Machine-learning estimates, not calculations

3C-SiC, Ni_int(+1)
functional: estimated r2SCAN
activation energy for migration: 1.88 eV

ZnO, As interstitial carrying total charge +5, wurtzite
functional: surrogate r2SCAN
migration enthalpy: 1.76 eV

Al2O3, F in interstitial configuration in the +1 charge state, θ-phase
functional: ML-r2SCAN
diffusion barrier: 1.35 eV

GeO2 (P3121), +2 state of Ag in interstitial configuration, α-quartz
functional: surrogate r2SCAN
hopping barrier for long-range diffusion: 0.23 eV

HfZrO4, Ga_int(-1), ordered ferroelectric
functional: ML-r2SCAN
migration energy: 1.09 eV

La2O3 (P-3m1), Re_La–V_La complex in charge state -2, hexagonal
functional: ML-r2SCAN
hopping barrier for long-range diffusion: 2.2 eV

YOF (R-3m), Lu migration by the interstitial mechanism, rhombohedral, charge +1
functional: surrogate HSE06
migration enthalpy: 1.75 eV

HfO2, Ru_int in the +2 charge state, polar orthorhombic
functional: ML-predicted HSE06
long-range migration barrier: 3.24 eV

bixbyite Sc2O3, I(O) diffusing via V(O) in charge state +3
functional: ML-r2SCAN
migration enthalpy: 2.68 eV

Cu2O (Pn-3m), mobile interstitial Sn with charge +2, cuprite
functional: ML-estimated r2SCAN
kinetic barrier to long-range diffusion: 0.82 eV

LaAlO3 (R-3c), interstitial I atoms with charge -1, rhombohedral
functional: ML-predicted r2SCAN
activation energy for migration: 1.16 eV

NiSi2, Ru_Si–V_Si complex, fluorite-type
functional: ML-estimated r2SCAN
migration barrier: 1.87 eV

C, diffusing W interstitials in the +2 charge state, diamond-cubic
functional: ML-estimated r2SCAN
migration barrier: 3.37 eV

bixbyite In2O3, +3 state of I_O bound to a nearest-neighbour O vacancy
functional: ML-estimated r2SCAN
migration energy: 2.52 eV

Ga2O3 (C2/m), Re on the Ga site paired with a Ga vacancy with charge -4, β-phase
functional: estimated HSE06
activation energy for migration: 2.52 eV

InP (F-43m), Mn_In–V_In pair [-4], zinc-blende
functional: ML-r2SCAN
activation energy for migration: 1.7 eV

orthorhombic NiSi, vacancy-assisted Cu on Si sites (with V_Si)
functional: estimated r2SCAN
activation energy for migration: 1.66 eV

Ge, interstitial Si atom [-2], diamond-cubic
functional: ML-predicted HSE06
kinetic barrier to long-range diffusion: 0.72 eV

BAs (F-43m), interstitial Ti, q = +4, zinc-blende
functional: surrogate r2SCAN
migration enthalpy: 2.78 eV

bulk 2H-WSe2, interstitially diffusing Fe in charge state 0
functional: ML-r2SCAN
migration barrier: 1.06 eV

CoSi2, vacancy-mediated C_Si (V_Si partner), fluorite-type
functional: ML-predicted r2SCAN
migration barrier: 1.6 eV

SnO2, +4 state of Ge in interstitial configuration, rutile
functional: ML-r2SCAN
migration barrier: 0.45 eV

silicon, Sb_Si + V_Si complex in the -2 charge state
functional: ML-estimated r2SCAN
migration barrier: 1.35 eV

HfSiO4 (I41/amd), interstitial Cd diffusion, zircon-type, charge +2
functional: ML-predicted r2SCAN
migration energy: 0.15 eV